Estimated by a model fitted to DFT

* m-zirconia, pair made of a vanadium interstitial and a sodium interstitial: estimated HSE06 binding energy E<sub>b</sub> (positive = bound) for (Na<sub>i</sub>-vanadium<sub>i</sub>)<sup>+3</sup> formed from Na<sub>i</sub><sup>+1</sup> + vanadium<sub>i</sub><sup>+2</sup> -0.23 eV